# Predictions of a model fitted to DFT for known or invented materials (not simulated directly)

Formula	Method	Remark	Work of adhesion (capped at twice the metal surface energy) [J/m2]
interface between cobalt aluminide (110) and C49-structured hafnium disilicide (111)	ML-r²SCAN+rVV10	this method failed a lab check	3.04